ML-r2SCAN meta-GGA predicts that a neutral missing O atom (V_{O}) in thallium platinum oxide (Tl₂Pt₂O₇) [Imma] (O-rich) has a formation energy of 1.75 eV. ML-r2SCAN+rVV10 gives PbLaO2(NO3) [Cm] a hole mass of 2.02 m_e. ML-r2SCAN and r2SCAN+rVV10 gives lanthanum indium selenide (LaInSe₃) [P2₁/m] a static dielectric constant of 18.7. ML-r2SCAN+D3 gives a-Se-Ge-Si (14 at.% Ge and 11 at.% Si, balance Se) (remark: a learned potential made the glass) a formation energy of -0.19 eV/atom. ML-r2SCAN+rVV10 predicts that amorphous lanthanum aluminum zirconium oxide (La₀.₅₂Al₀.₂₇Zr₀.₂₁O₁.₆₀₅) (remark: a learned potential made the glass) has a Young's modulus of 97 GPa. ML-r2SCAN+rVV10 predicts that ML PbI₂/PdBi₂ has a unrelaxed work of separation of 0.22 J/m². an ML model of a learned potential predicts that a-Se-Ge-Te (33 at.% Ge and 23 at.% Te, balance Se) has a density of 4.51 g/cm³. ML-r2SCAN+rVV10 with HSE06 band edges gives the GaAs(100) [F4̄3m]/SiS₂(100) [Ibam] interface a valence offset (film less substrate) of 2.83 eV. ML-r2SCAN+U predicts that AcBiO3 [Pm-3m] has an estimated band gap of 1.16 eV. ML-r2SCAN+rVV10 gives rubidium francium scandium bromide (Rb₂FrScBr₆) [P2₁/c] a formation energy of -1.99 eV per atom. ML-DFT-LDA predicts that Ti2BiPAu2 [Pca21] has a bulk modulus of 131 GPa. ML-r2SCAN+D3 gives amorphous As18S82 (remark: a learned potential made the glass) an estimated gap without tail states of 2.26 eV. ML-r2SCAN+rVV10 predicts that Ag2Fe2SSe3 [C2] (at 300 K) has an isotopically pure lattice thermal conductivity of 0.57 W/(m K). ML-r2SCAN meta-GGA gives the (1 1 0) surface of tin hafnium oxide (SnHfO₄) [F4̄3m] (from the bulk band edges) an ionization energy of 8.50 eV. ML-r2SCAN+rVV10 gives amorphous B35P34Si18Al13 oxide (remark: a learned potential made the glass) a Young's modulus of 49.5 GPa. ML-HSE06 + SOC predicts that the junction between AlₓGa₁₋ₓSb (x = 0.4375) and AlₓGa₁₋ₓSb (x = 0.125) on a (001) GaSb substrate (remark: this method failed a lab check) has an electron barrier from the first layer into the second of -0.28 eV.